According to ML-DFT-r2SCAN, HgCd3Se4 (I-42m) (temperature: 300) has a κ_L (avg., isotopically pure, 300 K, r2SCAN-BTE) of 1.35 W/mK.
According to ML-r2SCAN+U, BiNi2TaO6 (R3) (at 300 K) has a lattice thermal conductivity κ_l in the absence of isotopic disorder of 4.0 W/mK.
According to ML-r2SCAN+U, Cs8Mn7SnF24 (P21) (at 300 K) has a lattice thermal conductivity κ_l in the absence of isotopic disorder of 0.72 W/mK.
At the ML-DFT-r2SCAN level, YAlSnO5 (Pbam) shows a κ_L (avg., isotopically pure, 300 K, r2SCAN-BTE) of 7.2 W/mK.
According to ML-DFT-r2SCAN, Hf2ZrPt4Sb4 (Pbcn) (at 300 K) has a lattice thermal conductivity κ_l in the absence of isotopic disorder of 4.6 W/mK.
According to ML-r2SCAN+rVV10, Ca3Si2As4 (C2/c) (at 300 K) has a lattice thermal conductivity κ_l in the absence of isotopic disorder of 4.5 W/mK.
According to ML-DFT-r2SCAN, MnTi7O16 (P-1) (at 300 K) has a lattice thermal conductivity κ_l in the absence of isotopic disorder of 5.8 W/mK.
At the ML-DFT-r2SCAN level, Tl3YO6 (Ia-3) (temperature: 300) shows a κ_L (avg., isotopically pure, 300 K, r2SCAN-BTE) of 4.5 W/mK.
At the ML-DFT-r2SCAN level, In3As4 (Fdd2) shows a κ_L (avg., isotopically pure, 300 K, r2SCAN-BTE) of 2.52 W/mK.
According to ML-r2SCAN+rVV10, KCuUS3 (Cmcm) has a κ_L (avg., isotopically pure, 300 K, r2SCAN-BTE) of 2.68 W/mK.
At the ML-DFT-r2SCAN level, Cd4ZnGe2Te7 (P3m1) (at 300 K) shows a lattice thermal conductivity κ_l in the absence of isotopic disorder of 1.10 W/mK.
According to ML-r2SCAN+rVV10, ordered Si2.4Ge1.6Te3 (P-42m) (at 300 K) has a lattice thermal conductivity κ_l in the absence of isotopic disorder of 4.3 W/mK.
According to ML-DFT-r2SCAN, AuScGeS3 (Cmcm) (at 300 K) has a lattice thermal conductivity κ_l in the absence of isotopic disorder of 1.94 W/mK.
At the ML-DFT-r2SCAN level, rubidium tetrafluoroaluminate (RbAlF4) (C2/c) (at 300 K) shows a lattice thermal conductivity κ_l in the absence of isotopic disorder of 2.33 W/mK.
At the ML-r2SCAN+rVV10 level, InAgPt3S8 (P-4m2) shows a κ_L (avg., isotopically pure, 300 K, r2SCAN-BTE) of 9.0 W/mK.
At the ML-r2SCAN+rVV10 level, Bi2Te2S (R-3m) shows a κ_L (avg., isotopically pure, 300 K, r2SCAN-BTE) of 2.03 W/mK.